Estimates, from a fitted model

For each compound: ML-estimated refractive index; ML-estimated Debye temperature [kelvins]
K2CoH12Se2O14 = 1.52 317
Si0.95Ge0.05O2 = 1.56 568
NaBi0.6Sb2.4F10 [No. 173] = 1.61 224
Al0.65Ga1.35O3 = 1.87 655
Na3SiHIrO6 = 1.84 376
Ge0.969Al0.026Mo0.0043W0.0008O2 = 1.81 476
Pt3Ni2O8 = 2.62 376
yttrium(III) selenide [No. 206] = 2.56 247
Ho2Te3O12 = 1.96 416
W3Cd2K2O12 [No. 198] = 1.78 246
Cd2Cs2Se3O12 = 1.66 233
Co2Na2S3O12 = 1.61 450
TiGaKO4 [No. 57] = 1.76 374
AlSeO5H [No. 15] = 1.67 502
TlPdCl4 = 2.21 135
Ho2S0.8Se0.2O2 = 2.22 371